Machine-learning estimates, not calculations

Within ML-predicted HSE06, Re on W's site next to Ta on W's site in bulk 2H-WS2 is found to have a binding energy (positive if they attract) (Re_W(+1) + Ta_W(-1) → Re_W–Ta_W(0)) of 0.43 eV.
Ge replacing a Ga atom next to a Cr atom at an interstitial site in wurtzite GaN (P63mc) was studied in ML-predicted HSE06, where its binding energy when E_F lies at the valence band's top equals -1.59 eV.
Within ML-estimated HSE06, a complex of Bi replacing a Si atom and interstitial Na in diamond cubic Si (Fd-3m) is found to have a binding energy of the complex formed via Bi_Si(0) + Na_i(+1) → Bi_Si–Na_i(+1) of -0.02 eV.
The nearest-neighbour pair of a vacancy on the Hf sublattice and As occupying one Hf site in monoclinic HfO2 was studied in ML-estimated HSE06, where its binding energy evaluated at the host's own trapped hole's level equals -0.18 eV.
Within ML-estimated HSE06, a nearest-neighbor pair of a tin atom occupying a scandium site and a Ca_Sc substitution in C-type Sc2O3 is found to have a neutral binding energy of 4.58 eV.
The nearest-neighbour configuration of Ag on the Hf sublattice and Sr occupying one Hf site in Hf0.5Zr0.5O2 in hafnia's polar orthorhombic form, with Hf and Zr in alternate (001) planes was studied in ML-HSE06, where its binding energy of the neutral pair equals 1 eV.
Within ML-estimated HSE06, a complex of a Be interstitial and a Li_i interstitial in C (Fd-3m) is found to have a defect-pair binding energy for Be_i(+1) + Li_i(+1) → Be_i–Li_i(+2) of -0.52 eV.
Sb substituting for Mo paired with the Y-on-Mo substitution at nearest-neighbour distance in molybdenite (MoS2) (P63/mmc) was studied in ML-predicted HSE06, where its binding energy with the Fermi level at the valence band's top equals 0.03 eV.